Estimates, from a fitted model

# ML-estimated band gap energy [eV]; ML-estimated Debye temperature Θ_D [K]; ML-estimated enthalpy of formation from the elements [eV per atom]; ML-estimated total thermal conductivity [W/(m K)]; ML-estimated volume per atom [Å³]
K2Ag2GeTe4 | 1.12, 142, -0.52, 0.432, 31.6
SeAs3 | 0.98, 224, -0.05, 1.61, 23.1
SnGe0.2Ca0.8S3 | 2.11, 256, -1.08, 0.91, 24.0
Ba₂HfO₆Ti | 3.34, 482, -3.58, 4.68, 13.71
Li₀.₈Na₀.₂YBr₄ | 5.11, 163, -2.04, 0.74, 29.7
AgAsS₃Zn | 2.12, 235, -0.41, 0.65, 20.9
AgSe₂Ti | 0.44, 207, -0.87, 0.72, 20.4
orthorhombic Se₄SnSr₂ (space group Ama2, No. 40) | 1.96, 196, -1.49, 0.90, 30.0